{"compound": "Sr4Al3CoGe4H4", "space_group": "P1", "system": "evaluated at temperature T = 300 K", "method": "ML-DFT-r2SCAN", "lattice thermal conductivity κ_L for 100 nm grains [W m⁻¹ K⁻¹]": 2.96}
{"compound": "Eu4OBr6", "space_group": "P63mc", "method": "ML-r²SCAN+rVV10", "universal elastic anisotropy index": 0.106}
{"compound": "C12H12CaN2O8", "space_group": "P21/c", "method": "ML-r²SCAN+rVV10", "K [GPa]": 19}
{"compound": "Sr4HfN4", "space_group": "P-1", "method": "ML-r²SCAN + spin-orbit coupling", "spin-orbit-induced spin splitting in the conduction band [meV]": 0.0}